Formula; Space group; Functional; Remark; Result
Ag2InGaTe2S2; P1; ML-r²SCAN; -; shear modulus G 16 GPa
amorphous Ta66Hf34 oxide; -; ML-r²SCAN; a learned potential made the glass; dielectric constant κ (static) 18
amorphous Sn₂₁.₉B₁₁.₆Zr₁.₈O₆₄.₇; -; ML-r2SCAN+rVV10; a learned potential made the glass; mass density (ρ) 5.4 g/cm^3
Zr₂BaO₅; C2/m; ML-r²SCAN; -; E_form -3.6 eV per atom